Values estimated by a neural network for real and hypothetical materials

We ran ML-r2SCAN on Ag₃PdLa₄ (P4/mmm, tetragonal) and found that its absorptive part of the interband relative permittivity at 2 eV is 13.1.
When La₂Ga₂RbCsO₇ (P1̄, triclinic) is calculated with ML-r2SCAN, the CB1–CB2 separation is 0.72 eV.
When NbCoCd₂O₆ (Fm3̄m, cubic) (at 300 kelvin) is calculated with ML-r²SCAN+U, the isochoric volumetric heat capacity is 2.92 MJ/(m³ K).
When Bi₂AgMgBa (I4̄m2, tetragonal) is calculated with ML-r²SCAN+rVV10, the reflectance at 550 nm is 41.3 %.
When Mo₂CrCa₂O₈ (Cm, monoclinic) is calculated with ML-r²SCAN+U, the modulus of elasticity in tension is 116 GPa.
When CaSb₂O₆ (P4₂/mnm, tetragonal) (at 300 kelvin) is calculated with ML-r2SCAN, the percent of lattice heat conduction due to interband phonon tunneling is 2.1.
When SrHf₄As₆O₂₄ (R3̄, rhombohedral) is calculated with ML-r2SCAN, the elastic stiffness C44 is 45.5 GPa.
When Ga₃Cu₂GeAu₈ (Cmmm, orthorhombic) is calculated with ML-r2SCAN, the Poisson's ratio is 0.432.
We ran ML-r²SCAN+rVV10 on Al₂Ir₃Hg (Cmcm, orthorhombic) and found that its density of states at the Fermi level is 0.323 per eV per atom.
We ran ML-r²SCAN+rVV10 on Zn₅Na₂S₆ (P4̄m2, tetragonal) and found that its theoretical density is 3.61 g/cm3.
We ran ML-r2SCAN on In₄Ir₆NbHf₅Sb₂ (C2, monoclinic) and found that its average volume per atom is 19.9 A^3/atom.
When IrY₄Se₂ (Cmcm, orthorhombic) is calculated with ML-r²SCAN+rVV10, the unsigned degree of spin polarisation at EF is 5.2 %.
We ran ML-r²SCAN+rVV10 on amorphous Si₂₀Al₂Se₇₈ (remark: a learned potential made the glass) and found that its mean bond length ⟨d⟩ is 2.311 Å.
We ran ML-r2SCAN on Sr5As3F (I4/mcm) and found that its hole polaron binding energy is 41 meV.
We ran ML-r2SCAN on SrFeCuAs2 (P3221) and found that its density of states at the Fermi level with spin-orbit coupling is 0.184 per eV per atom.
When Hf₆LaGe₂ (P4/mmm, tetragonal) is calculated with ML-r2SCAN, the universal anisotropy index (5G_V/GR + KV/KR − 6) is 0.73.
When SrSb₃ (R3̄, rhombohedral) is calculated with ML-r2SCAN, the cohesive energy Ec is 2.94 eV/atom.
When Ga₄Ni₄Y₃Ge₃ (I4/mmm, tetragonal) is calculated with ML-r2SCAN, the product of resistivity and electron mean free path along the least favourable axis is 35.4 ×10⁻¹⁶ Ω m².
When BeInKF₆ (P2₁/m, monoclinic) is calculated with ML-r2SCAN, the density of states effective mass for electrons is 0.70 mₑ.
We ran ML-r2SCAN on FeVZrHf (F4̄3m, cubic) and found that its unscreened Drude plasma energy is 3.40 eV.
We ran ML-r2SCAN on CrYLa₃S₇ (P1, triclinic) and found that its vibrational Helmholtz free energy at 600 K is -149 meV atom⁻¹.
We ran ML-r2SCAN on NdLiP₄O₁₂ (C2/c, monoclinic) and found that its constant-volume specific heat (Cv, 298 K) is 0.603 J/(g K).
We ran ML-r2SCAN on BeFe₆P₄ (Amm2, orthorhombic) and found that its elastic stiffness C44 is 83.9 GPa.
We ran ML-r2SCAN on CsK₄H₅ (R3̄m, rhombohedral) and found that its CB1–CB2 separation is 0.39 eV.